Compound	Space group	Method	Remark	Result
orthorhombic SrCa₃H₄Cl₂O₄F₂	Pmc2₁	ML-r2SCAN+rVV10, averaged at 300 K	-	mean hole effective mass m_h* 5.5 m_0
tetragonal HfNb₇	I4/mmm	ML-PBEsol	-	incompressibility 167 GPa
orthorhombic SrGd₂Se₄	Pnma	ML-r2SCAN	-	high-frequency dielectric constant ε_∞ (r2SCAN) 6.39
monoclinic Tl₂CuHgCl₆	C2/m	ML-r2SCAN+U	-	modulus of elasticity in shear 6.9 GPa
amorphous Ta₂O₅-SiO₂ (molar ratio 61.3:38.7)	-	ML-r2SCAN	a learned potential made the glass	predicted E_gap (incl. tail states) 3.75 eV
P-3m1 TiSe2(0001) on P63/mmc Ru(10-10), fit 3	-	ML-r2SCAN+rVV10	this method failed a lab check	work of separation per unit area 1.87 J/m^2
tetragonal Sb₂O(SeO₄)₂	P4₁2₁2	ML-PBEsol	-	modulus of elasticity in shear 24.0 GPa
HfGa₃/AlGaN₂(0001) stack	-	ML-r2SCAN with HSE06 band edges	this method failed a lab check	Φ_Bn 1.34 eV